Learned estimates of DFT results for materials that may not exist:

formula, symmetry, functional, "vF,rms [×10⁵ m/s]"
CaLaY2Cu, P4/mmm, ML-DFT (r2SCAN), 2.59
Hf3Nb2Zn11Cu2Pd3, P21/m, ML-DFT (r2SCAN), 3.41
La2RhSb, Amm2, ML-DFT (r2SCAN), 3.16
Ca7LaIn24Cu2, Imma, ML-DFT (r2SCAN), 6.27
Hf3ZrN2, P-3m1, ML-DFT (r2SCAN), 3.05
Ba2NiIn3Si4, P-4m2, ML-DFT (r2SCAN), 5.81
La2AlGe3SbAu3, R3m, ML-DFT (r2SCAN), 6.31
Sc5Au, Cm, ML-DFT (r2SCAN), 2.05
Lu42Sn14WN7O8, P4/mmm, ML-DFT (r2SCAN), 3.37
HfNb2Si, Cmcm, ML-DFT (r2SCAN), 3.63
Sr3CoNb3Si2, P-62m, ML-DFT (r2SCAN), 2.73
InSnGePt3Au6, P1, ML-DFT (r2SCAN), 6.94
TiFeRuAu, F-43m, ML-DFT (r2SCAN), 3.55
Mn5SiC, Cmcm, ML-DFT (r2SCAN), 1.94
Zr2InCBi, P-3m1, ML-DFT (r2SCAN), 6.30
La3Cu2Si4Ni8Ir2, Immm, ML-DFT (r2SCAN), 2.83